Ga₆Te₅Se (space group P1̄), T = 300 K by ML-r2SCAN => isotopically pure κph 5 W/m·K
Sm₂RbCsS₄ (space group Pmma) by ML-r2SCAN+rVV10 => r2SCAN-BTE orientationally averaged lattice thermal conductivity at 300 K in the isotopically pure limit 2.6 W/m·K